ML-r2SCAN+rVV10 gives cubic V<sub>3</sub>Sb(100) on top of orthorhombic CrB(010) a shortest distance across of 2.18 Å. ML-r2SCAN+rVV10 predicts that R-3m PtCoO2(0001) on R-3 ZnGeO3(0001) has a shortest distance across of 2.22 Å. ML-r2SCAN+rVV10 predicts that hexagonal Zr<sub>5</sub>Si<sub>3</sub>(0001) on top of tetragonal TeO<sub>2</sub>(101) has a shortest distance across of 1.97 Å. ML-r2SCAN+rVV10 predicts that cubic V<sub>3</sub>Sb(100) on top of orthorhombic YCuS<sub>2</sub>(001) has a shortest distance across of 2.27 Å. ML-r2SCAN+rVV10 gives tetragonal CoSn<sub>2</sub>(110) on top of monoclinic SrBiO<sub>3</sub>(010) a shortest distance across of 1.90 Å. ML-r2SCAN+rVV10 gives cubic Ge(110) on top of cubic ZnS(110) a shortest distance across of 2.36 Å. ML-r2SCAN+rVV10 gives hexagonal Mg(0001) on top of trigonal BaMg<sub>2</sub>Sb<sub>2</sub>(0001), lattice match 2 a shortest distance across of 2.92 Å. ML-r2SCAN+rVV10 predicts that cubic GaN(100) on top of orthorhombic Rh<sub>2</sub>S<sub>3</sub>(010) has a shortest distance across of 2.00 Å. ML-r2SCAN+rVV10 predicts that tetragonal YSi<sub>2</sub>(001) on top of cubic GaP(110) has a shortest distance across of 2.29 Å. ML-r2SCAN+rVV10 predicts that trigonal SiTe<sub>2</sub>(0001) on top of rhombohedral GaF<sub>3</sub>(10-14) has a shortest distance across of 2.95 Å. ML-r2SCAN+rVV10 gives cubic NdTe(100) on top of monoclinic CoGe(001), lattice match 3 a shortest distance across of 2.52 Å. ML-r2SCAN+rVV10 predicts that tetragonal Mo<sub>2</sub>N(001) on top of tetragonal Mo<sub>2</sub>N(100), lattice match 2 has a shortest distance across of 2.15 Å.